## Ruddlesden-Popper Al₂Gd₂SrO₇
ML-DFT-r2SCAN results
ion-clamped dielectric constant (r²SCAN): 4.02